ML-DFT (r2SCAN) gives AcPd2Si2 (I4/mmm) an interband ε2 (1.25 eV) of 16.0.

ML-DFT (r2SCAN) predicts that Sc$_{8}$IrAl$_{2}$ (F-43m, no. 216) has an interband ε2 (1.25 eV) of 29.8.

ML-DFT (r2SCAN) gives PdLaIr$_{4}$ (I4mm, no. 107) an interband ε2 (1.25 eV) of 50.8.

ML-DFT (r2SCAN) gives MoWAl (P6$_{3}$/mmc, no. 194) an interband ε2 (1.25 eV) of 26.9.

ML-DFT (r2SCAN) gives ScHfMnCo (P4mm) an interband ε2 (1.25 eV) of 17.6.

ML-DFT (r2SCAN) predicts that Hf2Co3Zr2 (C2/m) has an interband ε2 (1.25 eV) of 32.6.

ML-DFT (r2SCAN) gives La$_{2}$NiCu (Amm2, no. 38) an interband ε2 (1.25 eV) of 27.5.

ML-r2SCAN+rVV10 predicts that InTa$_{2}$Se$_{4}$ (Pmm2, no. 25) has an interband ε2 (1.25 eV) of 2.75.

ML-r2SCAN+rVV10 gives LaBa2Cu2 (Cmc21) an interband ε2 (1.25 eV) of 24.6.

ML-r2SCAN+rVV10 predicts that La$_{6}$Ge$_{2}$Se$_{3}$S (C2/m, no. 12) has an interband ε2 (1.25 eV) of 7.1.

ML-r2SCAN+rVV10 gives BaSrInN (Cmcm, no. 63) an interband ε2 (1.25 eV) of 6.9.

ML-r2SCAN+rVV10 gives SiCu$_{2}$Se$_{6}$ (C2/m, no. 12) an interband ε2 (1.25 eV) of 10.8.